Surrogate-model predictions

Ca on Zr's site next to Ga on O's site in monoclinic ZrO2 in P21/c was studied in ML-predicted HSE06 hybrid DFT, where its binding energy Eb (positive = bound) for Fermi level at the host's own trapped hole's level equals 0.6 eV.
Within surrogate HSE06 hybrid DFT, a defect pair of a substitutional carbon impurity at the hafnium site and a substitutional lutetium impurity at the hafnium site in monoclinic hafnium(IV) oxide is found to have a binding energy Eb (positive = bound) for (C_Hf-Lu_Hf)^{+2} from C_Hf^{+2} + Lu_Hf^{0} of 1.12 eV.
A defect pair of a substitutional strontium impurity at the silicon site and a sodium interstitial in α-quartz silicon(IV) oxide was studied in ML-estimated HSE06 hybrid DFT, where its binding energy Eb (positive = bound) for neutral pair from neutral constituents equals 6.94 eV.
A defect pair of a substitutional boron impurity at the gallium site and a substitutional magnesium impurity at the gallium site in cubic gallium(III) antimonide was studied in ML-HSE06 hybrid DFT, where its binding energy Eb (positive = bound) for Fermi level at the conduction band minimum equals 0.08 eV.
Within surrogate HSE06 hybrid DFT, Hf on Ga's site next to Zn on Ga's site in wurtzite GaN in P63mc is found to have a binding energy Eb (positive = bound) for (Hf_Ga-Zn_Ga)^{0} from Hf_Ga^{+1} + Zn_Ga^{-1} of 0.57 eV.
Within estimated HSE06 hybrid DFT, a defect pair of a substitutional gallium impurity at the germanium site and a substitutional magnesium impurity at the germanium site in alpha-quartz germanium(IV) oxide is found to have a binding energy Eb (positive = bound) for (Ga_Ge-Mg_Ge)^{0} from Ga_Ge^{0} + Mg_Ge^{0} of 1.49 eV.
Within ML-estimated r2SCAN meta-GGA, tin interstitial migration in zinc-blende ZnTe (+2 charge state) is found to have a migration barrier of 1.05 eV.
Hydrogen interstitial migration in anatase titanium(IV) oxide (-1 charge state) was studied in ML-predicted HSE06 hybrid DFT, where its migration barrier equals 0.77 eV.
Mo migration by the interstitial mechanism in SiC in P63mc (4H, charge +2) was studied in ML-HSE06 hybrid DFT, where its migration barrier equals 3.17 eV.
A defect pair of a chromium interstitial and a manganese interstitial in diamond cubic elemental silicon was studied in ML-estimated HSE06 hybrid DFT (remark: shallow levels aren't counted), where its E(+1/+2) - E_VBM equals 0.37 eV.
Within surrogate HSE06 hybrid DFT, a defect pair of a substitutional gallium impurity at the boron site and a carbon interstitial in h-boron nitride in P63/mmc is found to have a binding energy Eb (positive = bound) for Fermi level at the valence band maximum of 0.67 eV.
Within ML-predicted r2SCAN meta-GGA, migration of the Se_O–Vac_O pair in bixbyite yttrium sesquioxide (neutral) is found to have a migration barrier of 2.86 eV.
A defect pair of a substitutional manganese impurity at the aluminum site and a beryllium interstitial in alpha-aluminum(III) oxide was studied in surrogate HSE06 hybrid DFT (remark: shallow levels aren't counted), where its E(0/+1) - E_VBM equals 5.82 eV.
A defect pair of a substitutional carbon impurity at the oxygen site and a vacant gallium site in beta-gallium sesquioxide was studied in estimated HSE06 hybrid DFT (remark: shallow levels aren't counted), where its E(+4/+5) - E_VBM equals 1.5 eV.
A defect pair of a substitutional lanthanum impurity at the silicon site and a substitutional zirconium impurity at the silicon site in beta-trisilicon tetranitride was studied in estimated HSE06 hybrid DFT (remark: shallow levels aren't counted), where its E(−2/−1) - E_VBM equals 4.82 eV.
Within ML-HSE06 hybrid DFT, a defect pair of a substitutional scandium impurity at the hafnium site and a substitutional zinc impurity at the zirconium site in ordered Hf0.5Zr0.5O2 in Pc (an ordered alloy) is found to have a binding energy Eb (positive = bound) for (Sc_Hf-Zn_Zr)^{-1} from Sc_Hf^{-1} + Zn_Zr^{0} of 0.52 eV.